Rough figures, taken from calculations and perturbed at random

monoclinic HfO2, O monovacancy adjacent to substitutional In on the Hf site / approximate HSE06 / neutral binding energy: 3.82 eV